Surrogate-model predictions

## Fm-3m Rh2P(110) on I4/mmm TiAl3(001)
estimated r²SCAN+rVV10 results
work of separation W<sub>sep</sub>: 3.85 J/m2

## P-31m Ta2N(11-2-1) on Pnma Ni2Ge(101)
estimated r²SCAN+rVV10 results
work of separation W<sub>sep</sub>: 3.94 J/m2

## Nb(110)/Y-ended YB<sub>2</sub>(0001) stack
estimated r²SCAN+rVV10 results
remark: this method has passed no lab check, and failed one on pairs that react
work of separation W<sub>sep</sub>: 2.61 J/m2

## cubic Rh(100) on top of rhombohedral Ti<sub>5</sub>Al<sub>2</sub>C<sub>3</sub>(0001)
estimated r²SCAN+rVV10 results
work of separation W<sub>sep</sub>: 6.3 J/m2

## R3m BaTiO3(11-20) on Ia-3 Pr2O3(110)
estimated r²SCAN+rVV10 results
work of separation W<sub>sep</sub>: 1.76 J/m2

## monoclinic TaSe<sub>3</sub>(10-2) on top of hexagonal TiSe(10-10)
estimated r²SCAN+rVV10 results
work of separation W<sub>sep</sub>: 0.9 J/m2

## hexagonal MoSe<sub>2</sub>(0001) on top of orthorhombic Ca<sub>3</sub>VN<sub>3</sub>(010)
estimated r²SCAN+rVV10 results
work of separation W<sub>sep</sub>: 0.67 J/m2

## tetragonal La<sub>2</sub>BiO<sub>2</sub>(101) on top of orthorhombic Sc<sub>2</sub>S<sub>3</sub>(001)
estimated r²SCAN+rVV10 results
remark: this method failed a lab check: work of separation
work of separation W<sub>sep</sub>: 0.99 J/m2

## cubic ZnGa<sub>2</sub>O<sub>4</sub>(100) on top of tetragonal Cu<sub>2</sub>CdSiTe<sub>4</sub>(001)
estimated r²SCAN+rVV10 results
work of separation W<sub>sep</sub>: 0.93 J/m2

## Ce(001) on MoN(10−11) (δ-MoN structure)
estimated r²SCAN+rVV10 results
remark: this method has passed no lab check, and failed one on pairs that react
work of separation W<sub>sep</sub>: 3.59 J/m2

## cubic PdCu<sub>3</sub>(110) on top of hexagonal BaAg<sub>5</sub>(11-21)
estimated r²SCAN+rVV10 results
work of separation W<sub>sep</sub>: 2.46 J/m2

## P6/mmm NbB2(11-20) on I4/mcm Ni2B(211)
estimated r²SCAN+rVV10 results
work of separation W<sub>sep</sub>: 4.39 J/m2

## cubic HfW<sub>2</sub>(100) on top of orthorhombic Ni<sub>2</sub>Si(001)
estimated r²SCAN+rVV10 results
work of separation W<sub>sep</sub>: 5.14 J/m2

## tetragonal LaOBr(001) on top of cubic AlAs(110)
estimated r²SCAN+rVV10 results
work of separation W<sub>sep</sub>: 0.18 J/m2

## P63/mmc Er(10-11) on Fm-3m Al(110)
estimated r²SCAN+rVV10 results
work of separation W<sub>sep</sub>: 2.64 J/m2

## rhombohedral Y<sub>2</sub>C(0001) on top of cubic Li(110)
estimated r²SCAN+rVV10 results
work of separation W<sub>sep</sub>: 1.3 J/m2